monoclinic Cs3CuF6 (C2/m) was studied in ML-DFT (r2SCAN), where its mean lattice thermal conductivity with one isotope of each element at 300 K by the Boltzmann equation in r2SCAN equals 0.74 W/(m K).